The following values are all machine-learning estimates of the named functional's results, rather than calculations or measurements. Some random noise has been added.

The ML-predicted HSE06 data give the neutral binding energy (referenced to the two isolated neutral defects, positive if pairing is favoured) for a complex of a single N interstitial and substitutional Fe on the Sn site at nearest-neighbour separation in SnO2 as 1.8 eV.
Density functional theory with ML-predicted HSE06 puts the pair binding strength (energy by which the neutral pair lies below its separate neutral constituents) for the vanadium interstitial next to an extra Zn atom between lattice sites in zinc-blende AlAs at 1.14 eV.
Checked the ML-predicted HSE06 pair binding energy for a complex of the Fe-on-Cu substitution and the Mn_i defect at nearest-neighbour separation in Cu2O (Pn-3m) (remark: all defects neutral) and got 2.30 eV.
With the ML-predicted HSE06 functional, the binding energy (energy released when two neutral defects form a neutral pair) for the Cr_i defect in the first coordination shell of an interstitial Mn atom in HfO2 (Pca21) works out to 1.3 eV.
Our ML-predicted HSE06 estimate of the pairing energy (isolated neutral defects minus neutral pair, positive if bound) for rutile GeO2 containing the P-on-O substitution and a single Ru atom replacing Ge as nearest neighbours is about 1.70 eV.
